Surrogate-model predictions (not simulated directly):

| formula | theory | remark | electron barrier [eV] |
|---|---|---|---|
| Si(001)–Zr$_5$Ge$_3$ interface, with segregated In | ML-r2SCAN with HSE06 band edges | this method failed a lab check | 0.3 |
| HfMo2 on c-BN(110) | ML-r2SCAN with HSE06 band edges | this method failed a lab check | 3.2 |
| TiPt8 on Si(001) | ML-r2SCAN with HSE06 band edges | this method failed a lab check | 0.6 |
| Si(111)–TiSe interface | ML-r2SCAN with HSE06 band edges | this method failed a lab check | 0.4 |